Surrogate-model predictions

Formula & Functional & Remark & Result \\
\hline
film of PdAs$_{2}$(100) on hexagonal Co(0001) & estimated r2SCAN+rVV10 & - & work of separation per unit area 2.5 J m⁻² \\
film of NaCl(100) on RuS$_{2}$(100) & estimated r2SCAN+rVV10 & - & work of separation per unit area 0.6 J m⁻² \\
Pm-3m PrMg(100) on Pnma BaI2(100) & estimated r2SCAN+rVV10 & this method failed a lab check: work of separation & work of separation per unit area 0.7 J m⁻² \\
film of SiTe$_{2}$(0001) on MoSi$_{2}$(101) & estimated r2SCAN+rVV10 & - & work of separation per unit area 1.1 J m⁻² \\
film of Cu$_{2}$CdSnS$_{4}$(001) on GaP(110) & estimated r2SCAN+rVV10 & - & work of separation per unit area 0.5 J m⁻² \\
P63/mcm Hf5Si3(0001) on P21/c Ca3WO6(001) & estimated r2SCAN+rVV10 & this method failed a lab check: work of separation & work of separation per unit area 2.1 J m⁻² \\
Pb(001) deposited on NaCl(110) & estimated r2SCAN+rVV10 & this method failed a lab check: a work of adhesion's change between two substrates & interface separation energy 0.3 J m⁻² \\
film of Co$_{2}$Si(001) on Ge$_{4}$As$_{2}$Te$_{7}$(0001) & estimated r2SCAN+rVV10 & this method failed a lab check: work of separation & work of separation per unit area 1.6 J m⁻² \\
film of PtCoO$_{2}$(01$\bar{1}$2) on AlP(110) & estimated r2SCAN+rVV10 & this method failed a lab check: work of separation & work of separation per unit area 1.5 J m⁻² \\
film of Ti$_{2}$C(100) on TaRu(110) & estimated r2SCAN+rVV10 & - & work of separation per unit area 4 J m⁻² \\
film of InP(100) on AgCoO$_{2}$(10$\bar{1}$0) & estimated r2SCAN+rVV10 & - & work of separation per unit area 1.4 J m⁻² \\
film of Mo$_{5}$Si$_{3}$(101) on GdScO$_{3}$(110) & estimated r2SCAN+rVV10 & this method failed a lab check: work of separation & work of separation per unit area 2 J m⁻² \\
P42/mnm TaO2(100) on R-3 MgTiO3(01-12) & estimated r2SCAN+rVV10 & this method failed a lab check: work of separation & work of separation per unit area 2.4 J m⁻² \\
film of NbRu(101) on BaBiO$_{3}$(111) & estimated r2SCAN+rVV10 & this method failed a lab check: work of separation & work of separation per unit area 3.7 J m⁻² \\
Im-3m Fe(100) on P4/nmm BiOF(001) & estimated r2SCAN+rVV10 & this method failed a lab check: work of separation & work of separation per unit area 0.9 J m⁻² \\
film of NbAu$_{2}$(10$\bar{1}$1) on Ag$_{2}$SiO$_{3}$(010) & estimated r2SCAN+rVV10 & this method failed a lab check: work of separation & work of separation per unit area 2.6 J m⁻² \\
film of V$_{2}$AlC(10$\bar{1}$0) on hexagonal MoS$_{2}$(0001) & estimated r2SCAN+rVV10 & this method failed a lab check: work of separation & work of separation per unit area 0.8 J m⁻² \\
film of YP(100) on LuS(100) & estimated r2SCAN+rVV10 & - & work of separation per unit area 0.8 J m⁻² \\
film of CoGe$_{2}$(110) on RbGeI$_{3}$(110) & estimated r2SCAN+rVV10 & this method failed a lab check: work of separation & work of separation per unit area 0.7 J m⁻² \\
Al(111) deposited on TiAl-terminated Ti$_{3}$AlC(001) & estimated r2SCAN+rVV10 & this method has passed no lab check, and failed one on pairs that react & interface separation energy 2.4 J m⁻² \\
film of YCu$_{5}$(10$\bar{1}$0) on A15 W(100) & estimated r2SCAN+rVV10 & - & work of separation per unit area 3.9 J m⁻² \\
film of RbHoS$_{2}$(11$\bar{2}$0) on Ca$_{2}$Si(001) & estimated r2SCAN+rVV10 & - & work of separation per unit area 0.9 J m⁻² \\
Ni(111) deposited on ZrC(110) & estimated r2SCAN+rVV10 & this method has passed no lab check, and failed one on pairs that react & interface separation energy 4.4 J m⁻² \\
film of TiN(100) on AlP(110) & estimated r2SCAN+rVV10 & this method failed a lab check: work of separation & work of separation per unit area 0.8 J m⁻² \\
film of TiO(201) on CuAu$_{3}$(110) & estimated r2SCAN+rVV10 & - & work of separation per unit area 2.7 J m⁻² \\
I4/m Ta4N5(100) on P63mc CuI(10-10) & estimated r2SCAN+rVV10 & this method failed a lab check: work of separation & work of separation per unit area 1.3 J m⁻² \\
film of Cr$_{3}$C(011) on HfSi(110) & estimated r2SCAN+rVV10 & - & work of separation per unit area 4.4 J m⁻² \\
film of NbP(101) on NiAl(110) & estimated r2SCAN+rVV10 & - & work of separation per unit area 2.8 J m⁻² \\
film of SrF$_{2}$(110) on Sr$_{2}$SnS$_{4}$(010) & estimated r2SCAN+rVV10 & - & work of separation per unit area 0.7 J m⁻² \\
film of Ta$_{2}$C(10$\bar{1}$0) on LiC(101) & estimated r2SCAN+rVV10 & this method failed a lab check: work of separation & work of separation per unit area 2.3 J m⁻² \\
Cmcm InPO4(011) on I41/a SrMoO4(001) & estimated r2SCAN+rVV10 & - & work of separation per unit area 1.2 J m⁻² \\
film of ZrGe(001) on Ba$_{2}$ZnSb$_{2}$(110) & estimated r2SCAN+rVV10 & this method failed a lab check: work of separation & work of separation per unit area 1 J m⁻² \\